Surrogate-model predictions:

| crystal | space group | theory | width of hyperbolic range [eV] |
|---|---|---|---|
| Hf3AlIn | P21/m | ML-r²SCAN | 0.000 |
| Ba4Ni3Zn | Pmm2 | ML-r²SCAN | 0.000 |